According to ML-r2SCAN with HSE06 band edges, Cu2Sb on ZnO(10-10) (remark: this method failed a lab check) has an n-type Schottky barrier of 0.08 eV.